Properties predicted by machine learning:

SnCr2O4 (space group P4_322)
functional: ML-DFT-r2SCAN
E_form: -1.95 eV per atom

magnesium thiocyanate (space group C2/c)
functional: ML-DFT-r2SCAN
remark: without LO-TO splitting
ω_max(Γ): 2168 1/cm

Cu3Au (111)/BP (110) (zinc blende type) stack
functional: ML-r²SCAN+rVV10
remark: this method failed a lab check
work of separation (WoS): 2.14 J/m^2

Zr2W3N6 (space group P63/mcm), (0001) surface
functional: ML-RPBE
H adsorption energy (RPBE): -0.89 eV

LaGaxLu1−xO3 (x = 0.5)/Sr0.5Ca0.5Zr0.75Ti0.25O3 heterojunction on LaAl0.25In0.75O3(001)
functional: an ML model of a dielectric-dependent hybrid + spin-orbit coupling
remark: this method failed a lab check
E_v(first layer) - E_v(second layer): 0.54 eV

SnGaMn2Sc4 (space group R-3m)
functional: ML-DFT-r2SCAN
ħω_p: 2.87 eV

Mg (10-11) (P6_3/mmc)/ErSi2 (101) (I4_1/amd) junction
functional: ML-r²SCAN+rVV10
remark: this method failed a lab check
work of interfacial separation: 1.61 J/m^2

Cu (001)/HfSiO4 (101) (zircon type) stack
functional: ML-r²SCAN+rVV10
remark: this method failed a lab check
work of separation (WoS): 1.25 J/m^2

HfGeO4 (space group P-1), Ge on Hf's site
functional: ML-DFT-HSE06
remark: further charges may be stable
transition level ε(-/0) measured from the VBM: 4.27 eV

GaMgON (space group Pca2_1)
functional: ML-DFT-r2SCAN
direction-averaged phonon thermal conductivity of the isotopically pure crystal at 300 K from the Boltzmann transport equation with r2SCAN: 62 W m⁻¹ K⁻¹

glassy 45.2SiO2–41.8MgO–7.9Sc2O3–5.1La2O3 (mol%)
functional: ML-DFT-r2SCAN
remark: a learned potential made the glass
formation energy: -3.13 eV per atom

ReCs2H6 (space group Fm-3m)
functional: ML-r²SCAN+rVV10
remark: without LO-TO splitting
ω_max(Γ): 1990 1/cm